Estimated by a model fitted to DFT

{"formula": "cubic LiTl(110)/hexagonal Tb(10-11)", "xc": "ML-r2SCAN+rVV10", "work of separation [J/m²]": 1.97}
{"formula": "CuPd(110) coating on YF3(010)", "xc": "ML-r2SCAN+rVV10", "remark": "this method failed a lab check: a work of adhesion's change between two substrates", "work of separation [J/m²]": 0.46}
{"formula": "hexagonal CaAgP(10-10)/tetragonal SrHCl(001)", "xc": "ML-r2SCAN+rVV10", "work of separation [J/m²]": 0.53}
{"formula": "cubic RbCl(100)/cubic YPtSb(100)", "xc": "ML-r2SCAN+rVV10", "work of separation [J/m²]": 0.66}
{"formula": "I41md NbAs(001) on Cmc21 WP2(021)", "xc": "ML-r2SCAN+rVV10", "work of separation [J/m²]": 3.73}
{"formula": "cubic TaC(100)/cubic Ir(110)", "xc": "ML-r2SCAN+rVV10", "work of separation [J/m²]": 3.94}
{"formula": "cubic HoAs(100)/hexagonal YSF(10-10)", "xc": "ML-r2SCAN+rVV10", "remark": "this method failed a lab check: work of separation", "work of separation [J/m²]": 0.65}
{"formula": "cubic PtIn2(110)/cubic RbCaF3(110)", "xc": "ML-r2SCAN+rVV10", "remark": "this method failed a lab check: work of separation", "work of separation [J/m²]": 0.65}
{"formula": "tetragonal ZrSiS(001)/cubic Co(110)", "xc": "ML-r2SCAN+rVV10", "work of separation [J/m²]": 1.87}
{"formula": "cubic Ni3Ge(111)/cubic C(111)", "xc": "ML-r2SCAN+rVV10", "remark": "this method failed a lab check: work of separation", "work of separation [J/m²]": 5.53}
{"formula": "hexagonal TaSi2(10-10)/cubic ZrIr3(110)", "xc": "ML-r2SCAN+rVV10", "work of separation [J/m²]": 5.72}
{"formula": "Ibam SiS2(110) on R3m BaTiO3(11-20)", "xc": "ML-r2SCAN+rVV10", "work of separation [J/m²]": 0.33}
{"formula": "cubic TiRu(111)/monoclinic GdNbO4(010)", "xc": "ML-r2SCAN+rVV10", "remark": "this method failed a lab check: work of separation", "work of separation [J/m²]": 1.87}
{"formula": "Pbcn W2C(101) on Pnma ZrGe(001)", "xc": "ML-r2SCAN+rVV10", "work of separation [J/m²]": 3.83}
{"formula": "cubic KMgF3(100)/cubic MgSe2(100)", "xc": "ML-r2SCAN+rVV10", "work of separation [J/m²]": 0.47}
{"formula": "trigonal Ta2N(10-10)/orthorhombic Ca2Al2O5(010)", "xc": "ML-r2SCAN+rVV10", "remark": "this method failed a lab check: work of separation", "work of separation [J/m²]": 2.28}
{"formula": "cubic DyH2(111)/cubic AuZn(110)", "xc": "ML-r2SCAN+rVV10", "work of separation [J/m²]": 2.08}
{"formula": "cubic V(100)/tetragonal LaOCl(001)", "xc": "ML-r2SCAN+rVV10", "remark": "this method failed a lab check: work of separation", "work of separation [J/m²]": 0.63}
{"formula": "trigonal PdTe2(0001)/trigonal Co2AlSi2(0001)", "xc": "ML-r2SCAN+rVV10", "work of separation [J/m²]": 1.31}
{"formula": "cubic Ge(111)/cubic BeS(110)", "xc": "ML-r2SCAN+rVV10", "work of separation [J/m²]": 0.7}
{"formula": "P63/mmc MgMoN2(10-12) on P-4m2 AlGaAs2(001) [zincblende (100)]", "xc": "ML-r2SCAN+rVV10", "work of separation [J/m²]": 1.2}
{"formula": "rhombohedral PtTe(0001)/cubic Au(111)", "xc": "ML-r2SCAN+rVV10", "work of separation [J/m²]": 1.14}
{"formula": "cubic ZrN(100)/orthorhombic ZrPtGe(001)", "xc": "ML-r2SCAN+rVV10", "work of separation [J/m²]": 2.47}
{"formula": "hexagonal MoS2(0001)/SiC(111)B [F-43m]", "xc": "ML-r2SCAN+rVV10", "work of separation [J/m²]": 0.71}
{"formula": "tetragonal MnIr(101)/trigonal SrGeTeO6(11-20)", "xc": "ML-r2SCAN+rVV10", "remark": "this method failed a lab check: work of separation", "work of separation [J/m²]": 2.5}
{"formula": "Pm-3m Pd3Sn(110) on Pm-3m SrTiO3(100)", "xc": "ML-r2SCAN+rVV10", "remark": "this method failed a lab check: work of separation", "work of separation [J/m²]": 1.48}
{"formula": "tetragonal CoSn2(100)/orthorhombic Cu3Al(021)", "xc": "ML-r2SCAN+rVV10", "work of separation [J/m²]": 1.92}
{"formula": "Im-3 IrSb3(110) on C2/c SrAl4O7(001)", "xc": "ML-r2SCAN+rVV10", "work of separation [J/m²]": 1.3}
{"formula": "Cmc21 WP2(010) on Pm-3n V3Ge(100)", "xc": "ML-r2SCAN+rVV10", "work of separation [J/m²]": 3.18}
{"formula": "P63/mmc Ti(0001) on Fm-3m Pt(111)", "xc": "ML-r2SCAN+rVV10", "work of separation [J/m²]": 6.42}
{"formula": "Cd(0001) coating on Ta-ended tungsten carbide-type TaN(0001)", "xc": "ML-r2SCAN+rVV10", "remark": "this method has passed no lab check, and failed one on pairs that react", "work of separation [J/m²]": 3.07}
{"formula": "trigonal NiTe2(0001)/InSe(0001) [P63/mmc]", "xc": "ML-r2SCAN+rVV10", "remark": "this method failed a lab check: work of separation", "work of separation [J/m²]": 0.35}